Surrogate-model predictions for real and hypothetical materials:

Calculations on the junction between InP and Al0.5625Ga0.4375As0.375Sb0.625 on InP(001) with ML-HSE06+SOC (remark: this method failed a lab check) yield a ΔEv (InP relative to Al0.5625Ga0.4375As0.375Sb0.625) of -0.75 eV.
Calculations on the junction between Al0.1875Ga0.8125Sb and AlAs0.3125Sb0.6875 on InP(001) with ML-HSE06+SOC (remark: this method failed a lab check) yield a ΔEv (Al0.1875Ga0.8125Sb relative to AlAs0.3125Sb0.6875) of 0.64 eV.
Calculations on Al0.1875Ga0.8125N/ZnO on GaN(10−10) with ML-HSE06+SOC (remark: this method failed a lab check) yield a ΔEv (Al0.1875Ga0.8125N relative to ZnO) of -0.18 eV.
Calculations on In0.25Ga0.75As/Al0.5625Ga0.4375As0.375Sb0.625 on InP(001) with ML-HSE06+SOC (remark: this method failed a lab check) yield a ΔEv (In0.25Ga0.75As relative to Al0.5625Ga0.4375As0.375Sb0.625) of -0.20 eV.